Formula; Symmetry; Theory; Electron mass (along c) [m_e]
Na2CdZrF8; #82; ML-r2SCAN; 1.78
MgInAlS4; #74; ML-r2SCAN; 0.37
CsYBe2Cl8; R-3; ML-r2SCAN+rVV10; 22.2
Bi2(SO3)3; #176; ML-r2SCAN; 0.75
NaH3F4; #167; ML-r2SCAN; 0.61
Li2FeIO6; Aea2; ML-r2SCAN; 1.71
NaUZrO5; #15; ML-r2SCAN+U; 2.33
Sr2In3Ge2SbS8; P-1; ML-r2SCAN+rVV10; 0.53
CsInBr2F2; #123; ML-r2SCAN+rVV10; 0.39
TlCuPtF6; #102; ML-r2SCAN; 3.7
Sr3CaRhO6; #167; ML-r2SCAN; 5.9
ZnMnSnO4; P4122; ML-r2SCAN+U; 0.29
KBe(SiO3)F; #188; ML-r2SCAN; 0.52
Rb4VO4(OH); Pnma; ML-r2SCAN; 7.3
Sc4Ge3S12; #161; ML-r2SCAN; 2.13
Ra4SrI10; #87; ML-r2SCAN+rVV10; 0.60